Surrogate-model predictions for real and hypothetical materials.

Q: What does ML-r2SCAN give for TmSiGe [Pnma]?
A: The Pugh's ratio B/G is 2.0.

Q: What does ML-r2SCAN give for tetragonal CrAu₅Ti₄ [P4/mmm]?
A: The degree of spin polarisation at the Fermi energy is 4 %.